formula; functional; remark; result
BaS(100) [Fm-3m]/BaTiO3(100) [P4mm], fit 3; ML-r2SCAN+rVV10; -; closest atomic contact across the interface 2.47 Å
HfPt3/Ge(111) contact; ML-r2SCAN with HSE06 band edges; this method failed a lab check; p-type barrier height 0.00 eV